## Sc2(SO4)3 (R-3)
ML-r2SCAN meta-GGA results
remark: without LO-TO splitting
ω_max(Γ): 1277 cm^-1

## (001) LaY2Si2Te surface (Pmmn)
an ML model of the study of adsorption in HSE06 (starting from r²SCAN's structures) results
HSE06 ΔE_ads(Cl): -1.67 eV

## TiNiZnIn (F-43m)
ML-r2SCAN meta-GGA results
free-carrier plasma frequency: 4.06 eV

## (121) BaLu2Te4 surface (Pnma)
ML-RPBE results
H adsorption energy (RPBE): 0.87 eV

## amorphous SiO2–Bi2O3–Al2O3 (74.2 mol% SiO2, 17.6 mol% Bi2O3, 8.2 mol% Al2O3)
ML-r²SCAN+rVV10 results
remark: a learned potential made the glass
density: 4.31 g/cm^3

## (201) Bi2Pt surface (Pnma)
ML-r2SCAN meta-GGA results
vacuum work function: 4.09 eV

## MnPtO4 (P2/m)
ML-r²SCAN+U results
rigidity modulus: 110 GPa

## CoInTiSe3 (P21/m), vanadium atom occupying a Co lattice site
ML-HSE06 hybrid DFT results
remark: further charges may be stable
(+/0) donor level above the valence band: 0.53 eV